Estimates from a network trained on simulations for real and hypothetical materials (not simulated directly):

crystal & space group & system & functional & E$_f$ (close antisite pair) [eV] \\
\hline
Ru$_4$PdAg$_3$ & P4/mmm & paired Ag-on-Pd and Pd-on-Ag antisites, charge: 0 & ML-r2SCAN & -0.18 \\
Y$_4$MnOSe$_6$ & P6$_3$mc & paired Y-on-Mn and Mn-on-Y antisites, charge: 0 & ML-r2SCAN & 1.35 \\
ScFeBi$_2$O$_6$ & Amm2 & paired Bi-on-Sc and Sc-on-Bi antisites, charge: 0 & ML-r2SCAN & 1.37 \\
Ti$_2$Ni$_9$Ga & P4/mmm & paired Ga-on-Ni and Ni-on-Ga antisites, charge: 0 & ML-r2SCAN & 0.78 \\
Nb5Si4 & Pnma & Si and Nb on each other's sites, charge: 0 & ML-r2SCAN & 3.73 \\
Sc3AsO7 & Cmcm & Sc and As on each other's sites, charge: 0 & ML-r2SCAN & 1.91 \\
RbNa$_8$Ga$_3$P$_6$ & Pnma & paired P-on-Na and Na-on-P antisites, charge: 0 & ML-r2SCAN & 2.42 \\
Ga$_5$C$_3$N & P6$_3$/mmc & paired C-on-N and N-on-C antisites, charge: 0 & ML-r2SCAN & -0.08 \\